Surrogate-model predictions

I4/m Nb₄N₅(100) on Cmcm zirconium monosilicide (010) / estimated r²SCAN+rVV10 / ideal work of separation (W_sep) 1.97 J/m^2
C2/m CuAl(001) on Im-3m sodium(100) / estimated r²SCAN+rVV10 / ideal work of separation (W_sep) 1.44 J/m^2